Estimates, from a fitted model

# ML-estimated C11 [GPa]; ML-estimated bulk modulus [GPa]; ML-estimated T_m [K]; ML-estimated mean atomic volume [Å^3]; ML-estimated formation enthalpy [eV per atom]
SiN 372, 90, 1800, 12.0, -1.19
CrCl₅Si 29.4, 13, 540, 26, -1.33
CsAgF2 50, 32, 770, 22, -1.99
Nb₀.₉₄O₀.₀₆ 255, 190, 2300, 17.4, -0.20
Al₀.₈Fe₆.₃₂W₀.₈₃₆Mo₀.₀₄₄ 233, 180, 1600, 12.2, -0.04
Ba₂Ca₂P₂O [I4/mmm, tetragonal] 107, 53, 1700, 26, -1.82
CaPV 140, 74, 1900, 19.0, -0.95
Pd(SbF₄)F 36.1, 21, 650, 15.6, -1.98
Ba₀.₇₅Sr₀.₂₅ 15.6, 10, 950, 61, -0.03
Rb₀.₉₅Cs₀.₀₅Cl [Fm3̄m, cubic] 35.9, 16, 960, 36, -2.24
CeIn₁₂Co₄ 142, 80, 1100, 21, -0.20
ZrSn₃ 125, 80, 1300, 23, -0.45
Al₀.₈Ga₀.₂CO₃ 268, 110, 1200, 10.1, -2.26
NbSn₁₂ 83, 56, 640, 26, -0.09
Mg₀.₉₂Mn₀.₀₈O₂H₂ 144, 42, 960, 8.2, -1.85
Sn₀.₉Ta₀.₁O₂ 307, 210, 2000, 11.9, -2.10